Values estimated by a neural network for known or invented materials (not calculations).

BaO4SiZn (Cmcm) by ML-r2SCAN meta-GGA → Poisson's ratio ν 0.35
OTe7Zn8 (F-43m) by ML-r2SCAN meta-GGA → estimated volume deformation potential of the band gap aV -1.7 eV
BiFO5S2 (C2221) by ML-r2SCAN meta-GGA → largest phonon band gap 219 cm^-1
La2PbPtZn4 (Amm2) by ML-r2SCAN meta-GGA → smallest principal value of unscreened ħω_p 2.6 eV
BiH2NpO6 (P-1) by ML-r2SCAN meta-GGA → E(lowest non-FM order) − E(FM) -2 meV per magnetic atom
Ag8Au2PtTiY (Cmm2) by ML-r2SCAN meta-GGA → volume-specific absorption cross-section σ_abs/V of a small sphere in H₂O (400–700 nm) 19 μm²/μm³
Cr6Ni2IrRh18 (P4/nmm) by ML-r2SCAN meta-GGA → second-order elastic constant C33 374 GPa
SbZr (Pm-3m) by ML-r2SCAN meta-GGA → imaginary part of the interband dielectric function at 0.75 eV 30
Er2Ni3Si6 (Cmmm) by ML-r2SCAN meta-GGA → imaginary part of the interband dielectric function at 3 eV 16
Fr2PbUO6 (Fm-3m) by ML-r2SCAN meta-GGA → density of states effective mass of holes 10 m_e
B4BiIn3O12 (R-3c) by ML-r2SCAN meta-GGA → E_coh per atom 5.6 eV per atom
Mg3Sc5Zn6Ga (R-3m) by ML-r2SCAN meta-GGA → Fermi velocity vF (rms) 3.7 ×10⁵ m/s